A fitted model's guesses

Al2Cu5Y (I4/mmm) by ML-r2SCAN -> Young's modulus E 122 GPa